Properties predicted by machine learning for real and hypothetical materials (not simulated directly):

Formula	Space group	Case	Theory	Remark	Result
TiSnF6	C2, monoclinic	at a temperature of 300 K	ML-r2SCAN meta-GGA	-	isotope-pure lattice thermal conductivity (LTC) 0.85 W/m·K
I4/mmm La2BiO2(101) deposited on Pnnm FeSe2(010), coincidence cell 3	-	-	ML-r²SCAN+rVV10	this method failed a lab check	work per unit area to separate the interface into two free surfaces 1.02 J/m2